Rough figures, taken from calculations and perturbed at random

- silicon, complex of Au on the Si sublattice and B at a site normally held by Si at nearest-neighbour separation: approximate HSE06 association energy for Au_Si(+1) + B_Si(-1) + h⁺ → Au_Si–B_Si(+1) 0.31 eV
- germanium, first-neighbour pair formed by In at a site normally held by Ge and an extra F atom between lattice sites: approximate HSE06 binding energy (positive if they attract) (between neutral defects) 0.72 eV
- β-Ga2O3 (C2/m), nearest-neighbor pair of chlorine on the oxygen site and carbon substituting for oxygen: approximate HSE06 (remark: C_O–Cl_O(+5) may not be converged; the host may rearrange around C_O–Cl_O(+5)) binding energy associated with C_O(+4) + Cl_O(+1) → C_O–Cl_O(+5) -0.97 eV
- alpha-Al2O3 (R-3c), Ca substituting for Al in the first coordination shell of substitutional Si on the Al site: approximate HSE06 binding energy (positive if they attract) (Fermi level at the valence band's top) -0.62 eV
- monoclinic ZrO2 (P21/c), Cl occupying one O site in the first coordination shell of substitutional Ta on the Zr site: approximate HSE06 binding energy (positive if they attract) (Cl_O(-1) + Ta_Zr(0) + e⁻ → Cl_O–Ta_Zr(-2)) 0.41 eV
- Hf0.5Zr0.5O2 in hafnia's polar orthorhombic form, with Hf and Zr in alternate (001) planes, Al_Zr-Y_Hf complex: approximate HSE06 (remark: the host may rearrange around Al_Zr–Y_Hf(+1); the host may rearrange around Al_Zr(+1)) pair binding energy at total charge +1 1.38 eV
- monoclinic HfO2, one Sc atom in place of a host Hf atom as a nearest neighbour of W on the Hf sublattice: approximate HSE06 equilibrium binding energy at mid-gap 0.66 eV
- zinc-blende CdTe, Ag on Cd's site next to Na on Cd's site: approximate HSE06 Fermi-level-dependent binding energy at the valence band's top 1.09 eV
- wurtzite AlN, nearest-neighbour configuration of Be occupying one Al site and a single Hf atom replacing Al: approximate HSE06 binding energy, neutral complex from neutral partners 4.19 eV
- crystalline InGaZnO4, with Ga and Zn ordered in rows, substitutional Sn on the Ga site as a nearest neighbour of the Sn_Ga substitutional defect: approximate HSE06 binding energy for E_F pinned at the valence band's top -0.75 eV
- 4H-SiC, As on the Si sublattice in the first coordination shell of a single Cl atom replacing C: approximate HSE06 (remark: As_Si–Cl_C(+4) may not be converged) pair binding energy (As_Si(+1) + Cl_C(+3) → As_Si–Cl_C(+4)) -1.92 eV
- MgO (Fm-3m), single Sc atom replacing Mg next to the N-on-O substitution: approximate HSE06 E_B (neutral) 4.7 eV
- bixbyite In2O3 (Ia-3), Mg on In's site next to N on O's site: approximate HSE06 binding energy (positive if they attract) (Mg_In(-1) + N_O(+2) → Mg_In–N_O(+1)) 1.87 eV
- wurtzite ZnO (P63mc), Cl on O's site next to Na on Zn's site: approximate HSE06 (remark: a level of Na_Zn may be missing) binding energy (positive if they attract) (Cl_O(+1) + Na_Zn(-1) → Cl_O–Na_Zn(0)) 1.04 eV
- rutile SnO2, nearest-neighbor pair of an In_Sn substitution and an Al_Sn substitution: approximate HSE06 binding energy for E_F pinned at the conduction band's bottom -0.03 eV
- cubic CeO2, vacancy on the O sublattice with Sc on the Ce sublattice as its nearest neighbour: approximate HSE06 complex binding energy, Sc_Ce(-1) + v_O(+2) → Sc_Ce–v_O(+1) 0.81 eV
- h-BN, substitutional O on the N sublattice beside Al replacing a B atom: approximate HSE06 (remark: some electrons of Al_B(-2) may be the host's own) binding energy (Fermi level at the conduction band's bottom) 2.69 eV
- zinc-blende GaP, single Cd atom replacing Ga as a nearest neighbour of the Ga monovacancy: approximate HSE06 (remark: Cd_Ga–v_Ga can rearrange into a lower defect; v_Ga can rearrange into a lower defect) defect-pair binding energy for Cd_Ga(-1) + v_Ga(-2) → Cd_Ga–v_Ga(-3) -0.08 eV
- wurtzite GaN (P63mc), Sc_Ga substitution beside substitutional O on the N sublattice: approximate HSE06 binding energy for O_N(+1) + Sc_Ga(0) → O_N–Sc_Ga(+1) 0.09 eV
- rhombohedral LaAlO3 (R-3c), H_i-H_i pair: approximate HSE06 binding energy at E_F = the valence band's top 0.33 eV
- GaSb-I, Be_Ga-Zn_Ga complex: approximate HSE06 binding energy (positive if they attract) (Be_Ga(-1) + Zn_Ga(-1) → Be_Ga–Zn_Ga(-2)) -0.45 eV